Properties predicted by machine learning

At the ML-DFT-r2SCAN level, Cu8CaSe6 in P42/mcm shows a Ranganathan–Ostoja-Starzewski anisotropy index of 0.36.